| Compound | Space group | Case | Functional | Remark | Result |
|---|---|---|---|---|---|
| N36H29B23La12 glass (2.367 g/cm3) | - | - | ML-r2SCAN | a learned potential made the glass | static dielectric constant 11.5 |
| Li7Ti5O12 | C2/m, no. 12 | - | ML-HSE06 | - | estimated band gap 0.99 eV |
| M-LiTa3O8 | - | lithium vacancy hopping, ion charge: 1, path: the easiest | ML-r²SCAN on a learned potential's paths | - | migration barrier 1.09 eV |
| 79Nb2O5–21Bi2O3 glass (mol%) | - | - | ML-r2SCAN | a learned potential made the glass | static dielectric constant 26.1 |
| Pm-3m Na3OCl(100) on Fm-3m CsF(100) | - | - | ML-r²SCAN+rVV10 with HSE06 band edges | - | valence offset (film less substrate) 3.13 eV |
| Ti9Mo2RhC4N8 (1110) | P-4m2, no. 115 | - | ML-r2SCAN | - | surface energy 1.74 J/m² |
| Ca(SeH)Br | C2/m, no. 12 | - | ML-r²SCAN+rVV10 | - | mean electron effective mass 0.80 electron masses |
| BaTi2PbO7 | P-1, no. 2 | - | ML-r²SCAN+U | without LO-TO splitting | highest zone-center phonon frequency 800 cm⁻¹ |
| Rb2Y2PaS6 | C2/m, no. 12 | - | ML-r²SCAN+rVV10 | - | mean lattice thermal conductivity with one isotope of each element at 300 K by the Boltzmann equation in r2SCAN 2.46 W/(m K) |
| Ga9CoGe4 (100) | I222, no. 23 | - | ML-r2SCAN | - | surface energy 0.76 J/m² |
| AgPd2 (0001) | P6_222, no. 180 | - | ML-r2SCAN | - | work function 4.96 eV |
| MnZrIrSi | F-43m, no. 216 | - | ML-HSE06 | - | estimated band gap 1.42 eV |